# Approximate values from a learned model for materials that may not exist

crystal  space group  theory  bulk elastic modulus [GPa]
TlEuF3  Pm-3m  ML-r²SCAN  53
RbBH₄  P4₂/nmc  ML-r²SCAN  14
Sn₃As₂Te₆  P321  ML-r2SCAN+rVV10  34
TmHf₂Si₁₂Ni₂Pt₅  Amm2  ML-r²SCAN  164
ScCoSn4C3  Imm2  ML-r²SCAN  72
TiSeS  P3m1  ML-r²SCAN  29
ScCo₁₂B₆  R3̄m  ML-r²SCAN  228
EuOs₂P₂  I4/mmm  ML-r²SCAN  103
Ag₁₈MoSe₃S₁₀  P1  ML-r²SCAN  40
Ca₂Rh₂In  C2/c  ML-r²SCAN  75
Ti₆Sb₇  R3̄m  ML-r²SCAN  81
ScMg₂  P6/mmm  ML-r²SCAN  47